# Predictions of a model fitted to DFT (not calculations)

TaZnLaBaO$_{6}$ (P2$_{1}$, #4) / ML-r2SCAN / largest longitudinal d 5.3 pC/N
CdBa$_{2}$AsP (Cmc2$_{1}$, #36) / ML-r2SCAN+rVV10 and r2SCAN / largest longitudinal d 15.1 pC/N
NbAl$_{2}$LiN$_{4}$ (P2$_{1}$, #4) / ML-r2SCAN / largest longitudinal d 9.1 pC/N
lithium formate monohydrate (CH$_{3}$LiO$_{3}$) / ML-r2SCAN+rVV10 and r2SCAN / largest longitudinal d 8.9 pC/N
Ca2Ga16Ge9O44 (R3) / ML-r2SCAN / largest longitudinal d 2.8 pC/N
ZnTcO3 (R3c) / ML-r2SCAN / largest longitudinal d 7.0 pC/N
Ba$_{7}$Cl$_{2}$F$_{12}$ (P-6, #174) / ML-r2SCAN / largest longitudinal d 4.6 pC/N
YBiV2O8 (I-4m2) / ML-r2SCAN / largest longitudinal d 2.0 pC/N
V$_{2}$BiGdO$_{8}$ (I-4m2, #119) / ML-r2SCAN / largest longitudinal d 2.8 pC/N
AlS (aluminium monosulfide) (P-6m2, #187) / ML-r2SCAN+rVV10 and r2SCAN / largest longitudinal d 1.8 pC/N
Al$_{3}$Ta$_{7}$Sr$_{6}$Ge$_{2}$O$_{32}$ (P1, #1) / ML-r2SCAN / largest longitudinal d 6.1 pC/N
SnBiF$_{7}$ (P2$_{1}$, #4) / ML-r2SCAN / largest longitudinal d 4.2 pC/N